Learned estimates of DFT results for known or invented materials (not calculations)

Calculations on a film of orthorhombic LaRh (010) on cubic TbNiSb (100) with ML-r²SCAN+rVV10 (remark: this method failed a lab check) yield an ideal work of separation (W_sep) of 1.80 J/m2. Calculations on FeCo2Al4(0001) (space group R-3m, #166) with ML-DFT-r2SCAN yield a workfunction of 4.27 eV.